A fitted model's guesses for known or invented materials (not calculations):

## GaInMg2O5 [P63/mmc], oxygen vacancy migration, ion charge: -2, path: the easiest
ML-r²SCAN on a learned potential's paths results
migration energy ΔE_m: 1.28 eV

## InNi4Y2Ge3 [P-4m2]
ML-r2SCAN results
estimated E_gap: 0.00 eV

## amorphous Si59Ti41 oxide
an ML model of a learned potential results
density: 2.75 g/cc

## AuCuAl [Pnma], (210) surface
ML-r2SCAN results
γ_surf: 1.12 J m-2